Estimates, from a fitted model

# ML-estimated formation enthalpy [eV per atom]; ML-estimated θ_D [kelvin]; ML-estimated average volume per atom [Å³]; ML-estimated rigidity modulus [gigapascals]
K2Mn2PdSe6 -0.77, 170, 25.9, 10.6
LaCo3Br9 -1.12, 148, 28.1, 8.7
NaMgN -0.54, 591, 13.60, 51
YbNi3S4 (space group Pm-3n) -0.96, 319, 15.65, 43.3
Li2CdSn -0.35, 247, 18.69, 20.7
TbN2 -1.11, 435, 12.23, 93
Ho2V3 0.01, 212, 20.0, 26.6
KReBr4 -1.02, 105, 33.0, 4.49
Si0.498TaP0.332 -0.72, 388, 15.29, 121
TiHgSe3 (space group R-3) -0.80, 178, 23.9, 18.3
CClP 0.25, 158, 24.2, 4.09
Mn3FeN (space group Pm-3m) -0.24, 487, 11.36, 94
K2Te2O5 -1.53, 233, 18.71, 14.1
MnF4 -2.33, 315, 12.35, 18.2
K2NaGdBr6 -2.07, 156, 33.7, 8.0
YBrO -3.31, 261, 20.2, 27.1
SrCaZnWO6 -2.72, 403, 12.14, 63
C3Sb 0.45, 319, 14.80, 36.3
PbCl3 -0.99, 146, 27.3, 9.2
NCO3 -0.26, 248, 12.71, 7.4
Ni3WO6 -1.65, 478, 10.25, 78
CoGe2 (space group Fm-3m) -0.12, 375, 14.67, 56
PbBr4 -0.56, 102, 36.1, 4.90
ZnAsH3O5 -1.38, 352, 10.72, 21.1
SmTa3O9 -3.30, 449, 12.44, 93
Cs10Fe3O9 -1.59, 172, 24.8, 11.3
YSBr -2.33, 209, 28.7, 15.5
YCo -0.17, 292, 20.0, 33.4
Li23Nd6 0.00, 209, 25.4, 6.0
Ta3Br8 -1.03, 149, 26.7, 12.6
iron monoantimonide -0.08, 315, 17.70, 57
YSbS4 -1.09, 259, 23.6, 21.9